Values estimated by a neural network for real and hypothetical materials.

[ML-r²SCAN+rVV10 and r²SCAN] monoclinic RbNdGeS4 in No. 4: maximum shear piezoelectric coefficient d = 9.2 pC/N
[ML-r2SCAN] LaSrO3 in Ama2: maximum shear piezoelectric coefficient d = 10.0 pC/N
[ML-r2SCAN] monoclinic Y3TiO5 in No. 4: maximum shear piezoelectric coefficient d = 5.3 pC/N
[ML-r²SCAN+rVV10 and r²SCAN] tetragonal Mg3Al4Bi2Te12 in No. 82: maximum shear piezoelectric coefficient d = 14.6 pC/N
[ML-r²SCAN+U and HSE06] hexagonal KFe(HPSe3)2 in No. 186: maximum shear piezoelectric coefficient d = 12.4 pC/N
[ML-r2SCAN] triclinic Nb3Si2Pb4N3O25 in No. 1: maximum shear piezoelectric coefficient d = 23.8 pC/N
[ML-r2SCAN] hexagonal LiBe4NbO7 in No. 186: maximum shear piezoelectric coefficient d = 2.93 pC/N
[ML-r2SCAN] hexagonal Y3NiInS7 in No. 173: maximum shear piezoelectric coefficient d = 8.2 pC/N
[ML-r2SCAN] cubic CaZn7Se8 in No. 216: maximum shear piezoelectric coefficient d = 2.48 pC/N
[ML-r²SCAN+rVV10 and r²SCAN] tetragonal CuCdBeAlTe4 in No. 82: maximum shear piezoelectric coefficient d = 2.13 pC/N
[ML-r²SCAN+U and HSE06] MgCuNiTi3O9 in P3: maximum shear piezoelectric coefficient d = 4.1 pC/N
[ML-r²SCAN+rVV10 and r²SCAN] tetragonal AgGaGeTe4 in No. 82: maximum shear piezoelectric coefficient d = 7.7 pC/N
[ML-r2SCAN] monoclinic Ag2HgGe3Se6S3 in No. 8: maximum shear piezoelectric coefficient d = 20.4 pC/N
[ML-r2SCAN] tetragonal AcMg2H7 in No. 92: maximum shear piezoelectric coefficient d = 1.20 pC/N
[ML-r²SCAN+rVV10 and r²SCAN] tetragonal Ca4ZnSe5 in No. 79: maximum shear piezoelectric coefficient d = 9.6 pC/N
[ML-r2SCAN] orthorhombic ZnGaF5 in No. 20: maximum shear piezoelectric coefficient d = 5.0 pC/N
[ML-r2SCAN] KClO2F2 in Pca21: maximum shear piezoelectric coefficient d = 16.9 pC/N
[ML-r2SCAN] rhombohedral K3Ag(CN)4 in No. 161: maximum shear piezoelectric coefficient d = 29.5 pC/N
[ML-r2SCAN] rhombohedral K3CuSi7N8 in No. 161: maximum shear piezoelectric coefficient d = 2.28 pC/N
[ML-r²SCAN and HSE06] triclinic CuMg2SeO6 in No. 1: maximum shear piezoelectric coefficient d = 18.7 pC/N
[ML-r2SCAN] tetragonal LiAg2PO4 in No. 82: maximum shear piezoelectric coefficient d = 20.1 pC/N
[ML-r2SCAN] cubic RhSbS in No. 198: maximum shear piezoelectric coefficient d = 1.35 pC/N
[ML-r²SCAN and PBEsol+U] Be4MnSe5 in Cm: maximum shear piezoelectric coefficient d = 2.93 pC/N
[ML-r2SCAN] cubic SrMg3GeN4 in No. 198: maximum shear piezoelectric coefficient d = 8.2 pC/N